# Values estimated by a neural network for real and hypothetical materials (not simulated directly)

We ran an ML model of a dielectric-dependent hybrid + SOC on the BaZrO$_{3}$/NaSbO$_{3}$ interface grown on SrSn$_{0.25}$Ti$_{0.75}$O$_{3}$(001) (remark: this method failed a lab check) and found that its conduction-band offset (NaSbO$_{3}$ minus BaZrO$_{3}$) is -2.58 eV.
When β-In0.25Ga1.75O3/β-Al0.25In0.5Ga1.25O3 on β-Al0.5Ga1.5O3(001) is calculated with an ML model of a dielectric-dependent hybrid + SOC (remark: this method failed a lab check), the conduction-band offset (β-Al$_{0.25}$In$_{0.5}$Ga$_{1.25}$O$_{3}$ minus β-In$_{0.25}$Ga$_{1.75}$O$_{3}$) is -0.05 eV.